Estimates for ideal, clean interfaces

Sr₂Ru₃O₁₀ (100) (C2/m)/MoSe₂ (0001) (P6₃/mmc) junction
functional: ML-predicted r2SCAN+rVV10
remark: this method failed a lab check: work of separation
W_sep: 0.39 J/m2

Pn-3m Cu2O(110) on Cmc21 BaMgF4(010)
functional: ML-predicted r2SCAN+rVV10
W_sep: 0.83 J/m2

Ta₂Se₃ (101̄) (P2₁/m)/SrO₂ (001) (I4/mmm) junction
functional: ML-predicted r2SCAN+rVV10
remark: this method failed a lab check: work of separation
W_sep: 0.35 J/m2

NbPd₃ (112) (I4/mmm)/SrTa₂O₆ (100) (Pnma) junction
functional: ML-predicted r2SCAN+rVV10
remark: this method failed a lab check: work of separation
W_sep: 1.66 J/m2

Fe (110) (Im3̄m)/ZnSiAs₂ (101) (I4̄2d) junction
functional: ML-predicted r2SCAN+rVV10
remark: this method failed a lab check: work of separation
W_sep: 1.99 J/m2

TaP (001) (I4₁md)/ZrSiS (001) (P4/nmm) junction
functional: ML-predicted r2SCAN+rVV10
W_sep: 2.58 J/m2

C2/c Y2MoO6(100) on Cmcm InPO4(011)
functional: ML-predicted r2SCAN+rVV10
W_sep: 1.48 J/m2

P6/mmm HfB2(10-11) on Pbcn FeAl3Si2(100)
functional: ML-predicted r2SCAN+rVV10
W_sep: 2.78 J/m2